Surrogate-model predictions

Calculations on the P_Ga-O_i pair in wurtzite GaN with estimated HSE06 yield a binding energy for E_F pinned at the conduction band's bottom of 1.91 eV.
With estimated HSE06, we obtain for the K_i-N_i pair in α-Al2O3 a binding energy when E_F lies at the conduction band's bottom of 0.63 eV.
Calculations on the nearest-neighbour configuration of an interstitial H atom and interstitial Mn in wurtzite AlN with estimated HSE06 yield a binding energy (positive if they attract) (H_i(+1) + Mn_i(+2) → H_i–Mn_i(+3)) of -0.8 eV.
With ML-predicted HSE06, we obtain for indium replacing a hafnium atom next to an Y_Hf substitution in polar orthorhombic HfO2 an energy lowering upon pairing, In_Hf(-1) + Y_Hf(-1) → In_Hf–Y_Hf(-2) of -0.14 eV.
Calculations on the Fe_Ge substitutional defect immediately neighbouring one Ta atom in place of a host Ge atom in rutile GeO2 with surrogate HSE06 yield a binding energy for Fe_Ge(-1) + Ta_Ge(+1) → Fe_Ge–Ta_Ge(0) of 0.65 eV.
Calculations on a single Hf atom replacing Zn directly beside the H interstitial in wurtzite ZnO with ML-estimated HSE06 yield a binding energy associated with Hf_Zn(+2) + H_i(+1) → Hf_Zn–H_i(+3) of -0.91 eV.
Calculations on Be in place of one In atom next to a Ni interstitial in bixbyite In2O3 (Ia-3) with ML-estimated HSE06 yield an association energy for Be_In(0) + Ni_i(+2) → Be_In–Ni_i(+2) of 1.04 eV.
Calculations on the Sb_Si-V_Si pair in sinoite (Si2N2O) with ML-HSE06 yield a pair binding energy (Sb_Si(+1) + v_Si(0) → Sb_Si–v_Si(+1)) of 1.35 eV.
With estimated HSE06, we obtain for a nearest-neighbor pair of a Mn interstitial and an extra, interstitial Co atom in silicon a binding energy (positive if they attract) (Co_i(+1) + Mn_i(+1) → Co_i–Mn_i(+2)) of 0.06 eV.
Calculations on the nearest-neighbour pair of an extra F atom between lattice sites and a vacancy on the Zr sublattice in monoclinic ZrO2 with ML-estimated HSE06 yield a binding energy at E_F = mid-gap of 0.29 eV.
Calculations on the first-neighbour pair formed by F on the O sublattice and Mn at an interstitial site in tetragonal SrTiO3 with ML-predicted HSE06 yield a binding energy (attraction positive) for F_O(+1) + Mn_i(+1) → F_O–Mn_i(+2) of -0.06 eV.
Calculations on the 1NN complex of Be at an interstitial site with one B atom in place of a host Si atom in α-quartz SiO2 (P3221) with surrogate HSE06 yield a binding energy for E_F pinned at mid-gap of 3.53 eV.